Estimated by a model fitted to DFT

Immm Rb2PtS2(011) on R-3m RbHoSe2(10-14) | estimated r²SCAN+rVV10 | work of separation per unit area 0.4 J/m^2
Ru (10-10) on top of ScB2 (10-11) | estimated r²SCAN+rVV10 | work of separation per unit area 4.4 J/m^2